ML estimates for real and hypothetical materials (not simulated directly):

MnNSc6Zr2 [I4mm] / ML-DFT-r2SCAN / ΔE_f: -0.4 eV atom⁻¹
PuO2 [Fm-3m] / ML-DFT-r2SCAN / electron effective mass: 5 m_0